Within ML-DFT-r2SCAN, Ga2AgSr (Cmcm) is found to have an E_f of -0.4 eV per atom.
Co7Ni8In5 (P4/mmm) was studied in ML-DFT-r2SCAN, where its E_f equals 0.0 eV per atom.
Within ML-DFT-r2SCAN, Ni4FeTa8B7 (R-3m) is found to have an E_f of -0.6 eV per atom.
La4Mn4Ga6SiW (C2/m) was studied in ML-DFT-r2SCAN, where its E_f equals -0.5 eV per atom.